Output of a DFT surrogate for possibly hypothetical materials (not calculations).

[ML-HSE06] amorphous Hf51Si49 oxide (remark: a learned potential made the glass): estimated E_g including tail states = 5.49 eV
[ML-HSE06] Se-Si-S-Ga glass (32 at.% Si, 15 at.% S and 12 at.% Ga, balance Se) (remark: a learned potential made the glass): estimated band gap excluding tail states = 2.64 eV
[ML-HSE06] As-Te-Ge-S glass (30 at.% Te, 12 at.% Ge and 12 at.% S, balance As) (remark: a learned potential made the glass): estimated band gap excluding tail states = 1.57 eV
[ML-r2SCAN] La-Si-O glass (cation ratio La:Si = 55:45) (remark: a learned potential made the glass): estimated E_g including tail states = 4.49 eV